Estimated by a model fitted to DFT

Formula & Space group & System & Functional & Migration barrier [eV] \\
\hline
tetragonal GeO$_{2}$ & P4$_{2}$/mnm & migration of the N$_{\mathrm{O}}$–V$_{\mathrm{O}}$ pair, rutile, q = -1 & surrogate r2SCAN meta-GGA & 3.67 \\